Learned estimates of DFT results for known or invented materials.

We ran ML-r2SCAN on the (1 0 5) facet of MnCo5Si4 (P4/mmm) and found that its surface energy is 1.89 J/m2. When a V_N center in B5C3N (P63/mmc) is calculated with ML-DD-RSH-CAM (remark: further charges may be stable), the transition level above valence band (+1/0) is 1.99 eV. When the (1 0 3) facet of CoRu4Ir4 (I4/mmm) is calculated with an ML model of the study of adsorption in HSE06 (starting from r²SCAN's structures), the adsorption energy of F by HSE06 is -0.38 eV. When the a-SiO2/a-HfO2 heterostructure with a ternary oxide interlayer of 75 cation% Be and 25 cation% Y is calculated with ML-r2SCAN (remark: a learned potential made the glass; this method failed a lab check; the HfO2 is largely crystalline), the threshold shift is -0.070 V. When Sr6Zr23O (Fm-3m) is calculated with ML-r2SCAN, the shear modulus is 28.7 GPa. When a-Bi63H15C10N12 (density 2.240 g/cm³) is calculated with ML-r2SCAN (remark: a learned potential made the glass), the static dielectric constant is 25.4. We ran ML-r²SCAN+rVV10 with HSE06 band edges on an orthorhombic K2Se3 (010)/tetragonal Sr2ZnN2 (001) stack and found that its valence offset (film less substrate) is -1.03 eV. When the (0001) facet of Mn3V6S11 (P-3m1) (from the bulk band edges) is calculated with ML-HSE06, the ionization energy is 5.40 eV.